Surrogate-model predictions

Pa-3 CuS2(100) on Cmcm SnSe(010) was studied in ML-r2SCAN+rVV10 (remark: this method failed a lab check: work of separation), where its work of interfacial separation equals 0.48 J m-2. Within ML-r2SCAN+rVV10, Nb<sub>2</sub>O<sub>5</sub>(100) covered by MoSe<sub>2</sub>(0001) is found to have a work of interfacial separation of 0.39 J m-2. Gd<sub>2</sub>BiO<sub>2</sub>(101) covered by CuAu(001) was studied in ML-r2SCAN+rVV10, where its work of interfacial separation equals 1.63 J m-2. BiOCl(001) covered by Pd(110) was studied in ML-r2SCAN+rVV10 (remark: this method failed a lab check: work of separation), where its work of interfacial separation equals 0.82 J m-2. OsSb<sub>2</sub>(110) covered by NaAlF<sub>4</sub>(010) was studied in ML-r2SCAN+rVV10, where its work of interfacial separation equals 0.25 J m-2. IrSi(101) covered by Ta(100) was studied in ML-r2SCAN+rVV10, where its work of interfacial separation equals 4.53 J m-2. NaBr(110) covered by AlB2-type YSi<sub>2</sub>(10-10) was studied in ML-r2SCAN+rVV10 (remark: this method failed a lab check: work of separation), where its work of interfacial separation equals 0.36 J m-2. Within ML-r2SCAN+rVV10, OsSb<sub>2</sub>(010) covered by Co<sub>2</sub>AlSi<sub>2</sub>(0001) (remark: this method failed a lab check: work of separation) is found to have a work of interfacial separation of 1.81 J m-2.